Output of a DFT surrogate:

- orthorhombic AuCaLaPd (space group Amm2): ML-r²SCAN volume-normalized absorption cross section of a small nanosphere in water (700–1350 nm) 8.4 μm²/μm³